Neural-network predictions for known or invented materials

Within ML-r²SCAN+rVV10, In18Si2Ag4Te39PbSe12 [P-1, triclinic] (remark: without LO-TO splitting) is found to have a highest zone-center phonon of 343 cm⁻¹.
La2Ag3AlZn4 [P-4m2, tetragonal] was studied in ML-DFT (r2SCAN), where its plasma frequency equals 4.41 eV.
Within ML-r²SCAN+U+rVV10 and HSE06, In3Ti2Cl9 [Cmc21, orthorhombic] is found to have a static dielectric constant of 19.4.
Within ML-DFT (r2SCAN), non-crystalline Ga2O3-In2O3-SiO2-GeO2 (molar ratio 35.5:25.8:25.8:12.9) (remark: a learned potential made the glass) is found to have a static dielectric constant of 11.1.